Predictions of a model fitted to DFT (not simulated directly).

compound & space group & system & method & ionisation energy [eV] \\
\hline
Bi2Se2O7 & C2/m & (11-1) surface & ML-r²SCAN & 6.11 \\
Mg1 Se2 Sn1 & Pnma, orthorhombic & (101)-oriented surface & ML-r2SCAN+rVV10 & 5.08 \\